Machine-learned estimates follow: all values approximate what the named method would give, and none is a calculation or measurement. Some random noise has been added.

Method: estimated hybrid DFT (HSE06); property: association energy (neutral defects, energy released on pairing); structure: a vacancy of As next to O on As's site in cubic BAs (F-43m); value: 1.6 eV.
Note that the estimated r²SCAN+rVV10 relaxed film-substrate work of separation for the In(101)/Sr-terminated cubic perovskite-structured SrVO$_3$(001) interface with carbon at an areal density of 4.1 nm^-2 (remark: this method has passed no lab check, and failed one on pairs that react) is about 0.31 J/m2.
The estimated hybrid DFT (HSE06) result for the binding energy of the complex for neutral pair from neutral constituents (positive if bound) of a vanadium interstitial paired with a niobium interstitial in quartz-type GeO₂ is about 1.2 eV.
Entry for an interface between amorphous Zr$_{0.7}$La$_{0.3}$O$_{1.85}$ and Si(001) containing indium substituting for Si (remark: an idealized interface; a learned potential made the glass): estimated DFT (r2SCAN) interface segregation energy (referenced to the dopant inside the semiconductor, negative if the best interface site attracts it) = -0.1 eV.
The value we adopt for the estimated hybrid DFT (HSE06) incremental interstitial binding energy of a complex of one vacancy and three Se on adjoining lattice sites in diamond-cubic Ge (Fd-3m, cubic) after capturing one chlorine atom in an interstitial position (remark: all defects neutral) is about 3.01 eV.
We consider Pd(111) bonded to ζ-Fe2N-structured Mo$_2$C(101) with magnesium at an areal density of 10.6 nm^-2 in between (remark: this method has passed no lab check, and failed one on pairs that react), for which the estimated r²SCAN+rVV10 impurity-modified work of separation is about 3.03 J/m2.
For the Pt–S complex (Pt_Si–Sᵢ) in zinc-blende Si₀.₅Ge₀.₅ (F4̄3m, ordered alloy phase), the estimated hybrid DFT (HSE06) pairing energy (isolated defects minus complex) for neutral pair from neutral constituents is about 0.5 eV.
